Ba$_{3}$Ce$_{3}$CaTe$_{8}$ (No. 166) was studied in ML-r²SCAN+rVV10, where its ε$_{2}$^inter(0.5 eV) equals 1.29.